Surrogate-model predictions

The Cr_i-Na_i pair in wurtzite AlN (P63mc) was studied in ML-estimated HSE06, where its binding energy (positive if they attract) (between neutral defects) equals 1.34 eV.
A complex of the H interstitial and substitutional B on the Al site at nearest-neighbour separation in rhombohedral LaAlO3 was studied in surrogate HSE06, where its binding energy (positive if they attract) (B_Al(0) + H_i(-1) → B_Al–H_i(-1)) equals 0.68 eV.
F replacing a S atom beside C in place of one S atom in cubic ZnS was studied in estimated HSE06, where its reaction energy gain for C_S(+2) + F_S(+1) → C_S–F_S(+3) equals -0.37 eV.
The In-on-Ga substitution as a nearest neighbour of Re occupying one Ga site in β-Ga2O3 was studied in ML-HSE06, where its binding energy (positive if they attract) (between neutral defects) equals 0.03 eV.
A nearest-neighbor pair of Ga at a Si site and Be on the Si site in α-quartz SiO2 (P3221) was studied in ML-estimated HSE06, where its binding energy of the complex formed via Be_Si(-1) + Ga_Si(-1) → Be_Si–Ga_Si(-2) equals -0.25 eV.
Within ML-predicted HSE06, Ga substituting for C paired with a Sn atom occupying a C site in C (Fd-3m) is found to have a Fermi-level-dependent binding energy at the valence band's top of 3.21 eV.
A complex of a vacant Cd site and an extra, interstitial Li atom in zinc-blende CdTe was studied in ML-predicted HSE06, where its binding energy (positive if they attract) (Fermi level at the conduction band's bottom) equals 0.9 eV.
Within ML-HSE06, Y on Ga's site next to interstitial Cu in wurtzite GaN (P63mc) is found to have a binding energy (attraction positive) for Y_Ga(0) + Cu_i(-1) → Y_Ga–Cu_i(-1) of 0.43 eV.